Estimates for ideal, clean interfaces

Compound  Method  Remark  Work of separation [J/m²]
film of orthorhombic HfTe5 (010) on hexagonal CaAgP (10-10)  estimated r2SCAN+rVV10  this method failed a lab check: work of separation  0.76
film of rhombohedral Ti5Al2C3 (0001) on hexagonal CaAgP (10-10)  estimated r2SCAN+rVV10  this method failed a lab check: work of separation  3.26
film of hexagonal AuSn (0001) on monoclinic PbTi3O7 (100)  estimated r2SCAN+rVV10  this method failed a lab check: work of separation  0.71
film of hexagonal Al5C3N (0001) on cubic CsF (100)  estimated r2SCAN+rVV10  -  0.59
Ag (111)/LiGaO2 (010) interface  estimated r2SCAN+rVV10  this method failed a lab check: a work of adhesion's change between two substrates  0.86
film of orthorhombic ZrPtGe (100) on cubic ZrW2 (110)  estimated r2SCAN+rVV10  -  4.2
film of cubic Fe (110) on hexagonal Lu (0001)  estimated r2SCAN+rVV10  -  3.96
Fm-3m YSb(100) on P42/nmc ZrO2(101)  estimated r2SCAN+rVV10  this method failed a lab check: work of separation  0.95
Cmce BaSiN2(010) on P21/c LaTaO4(100)  estimated r2SCAN+rVV10  -  0.84
film of hexagonal Ti (0001) on tetragonal Nb3Si2 (111)  estimated r2SCAN+rVV10  -  4.37
film of orthorhombic MgB7 (011) on orthorhombic FeP2 (010)  estimated r2SCAN+rVV10  -  2.47
film of cubic Pt (111) on cubic Au (100)  estimated r2SCAN+rVV10  -  3.16
Pm-3m ErMg(100) on I4/mcm Ta2B(001)  estimated r2SCAN+rVV10  -  3.46
film of orthorhombic BaI2 (001) on trigonal CaI2 (0001)  estimated r2SCAN+rVV10  -  0.15
film of hexagonal CoSn (0001) on hexagonal SrPd5 (10-10)  estimated r2SCAN+rVV10  -  3.37
P63/mmc Ta2GaC(0001) on P-1 Mg2V2O7(001)  estimated r2SCAN+rVV10  this method failed a lab check: work of separation  2.13
film of cubic MgAu (100) on tetragonal ZnGa2Te4 (001)  estimated r2SCAN+rVV10  this method failed a lab check: work of separation  1.5
film of cubic Pb (111) on hexagonal Sc2O2S (0001)  estimated r2SCAN+rVV10  this method failed a lab check: work of separation  0.5
Fm-3m TaC(100) on F-43m CdTe(110)  estimated r2SCAN+rVV10  this method failed a lab check: work of separation  0.71
Fm-3m Co2MnSi(110) on P4/mmm FePt(001)  estimated r2SCAN+rVV10  -  4.53
film of hexagonal Pt2B (0001) on trigonal CaSb2O6 (11-20)  estimated r2SCAN+rVV10  this method failed a lab check: work of separation  2.26
film of hexagonal BaAg5 (0001) on orthorhombic TiGe2 (010)  estimated r2SCAN+rVV10  -  1.76
Pm-3m PrB6(111) on P312 SrGeTeO6(0001)  estimated r2SCAN+rVV10  this method failed a lab check: work of separation  0.64
film of hexagonal CaAgP (10-10) on cubic NaBr (100)  estimated r2SCAN+rVV10  -  0.55
film of cubic Cu3Au (111) on tetragonal WSi2 (001)  estimated r2SCAN+rVV10  -  3.06
film of cubic FeCo (110) on cubic La2Zr2O7 (110)  estimated r2SCAN+rVV10  this method failed a lab check: work of separation  0.9
Rh (001)/4H-type SiC (11−20) interface  estimated r2SCAN+rVV10  this method failed its lab check  4.3
Fm-3m La(100) on Fd-3m LaRu2(100)  estimated r2SCAN+rVV10  -  2.99
film of tetragonal NbP (103) on tetragonal TeO2 (110)  estimated r2SCAN+rVV10  this method failed a lab check: work of separation  0.95
film of orthorhombic CaAg (010) on trigonal PtTe2 (0001)  estimated r2SCAN+rVV10  -  1.23
Im-3m Na(110) on P42/mnm TaO2(100)  estimated r2SCAN+rVV10  -  0.96
In(101) on Al2SiO5(001) (andalusite structure)  estimated r2SCAN+rVV10  this method failed a lab check: a work of adhesion's change between two substrates  0.78